Task: estimate the ML-DFT-r2SCAN result for LiPt3Y2 (P2_1/c).
Answer: bulk modulus B 106 GPa

Task: estimate the ML-r²SCAN with HSE06 band edges result for the Zr3Cu4Si2/AlSb(001) contact (remark: this method failed a lab check).
Answer: barrier height Φ_Bn 0.9 eV